At room temperature, V1.1Se0.4Te1.6 [P-3m1] has an ML-estimated lattice constant c of 7.2 Å.
At room temperature, Nb2Ir2TlSb [I-42d] has an ML-estimated lattice constant c of 10.3 Å.